Note: every value here is a machine-learned estimate of the named method's result; none was calculated or measured. Some random noise has been added.

Here the work of separation (relaxed separated slabs minus the joined interface, per unit area, with the impurity on its preferred side) for Ru(0001)/PbO(001) (litharge structure) with Cl at 0.13 monolayer coverage between film and substrate (remark: this method failed a lab check: a work of adhesion's change between two substrates) is given by estimated r2SCAN+rVV10 as 0.8 J/m².
Estimated r2SCAN impurity-modified work of separation for a layer of Bi(0001) on a substrate of fluorite-type CoSi2(111) with B at a dose of 5.7e14 cm^-2 sandwiched between them (remark: not checked against measurements): 0.7 J/m².
For Al at an interstitial site and Br on the O sublattice on neighbouring sites in polar orthorhombic HfO2, the pair binding energy (energy of the isolated neutral defects minus that of the neutral pair) at the estimated HSE06 level of theory is -1.2 eV.
Question: For the 1NN complex of substitutional Pt on the W site with the Si_Se substitutional defect in monolayer WSe2, what is the association energy (energy released on pairing, with all species neutral) in estimated HSE06? Answer: 1.2 eV.
Estimated r2SCAN interfacial work of separation (both surfaces relaxed, impurity retained by the one that binds it more strongly) for the Na(110)/ZrO2(101) (tetragonal zirconia structure) interface after the addition of 0.56 ML of C (remark: not checked against measurements): about 0.1 J/m².
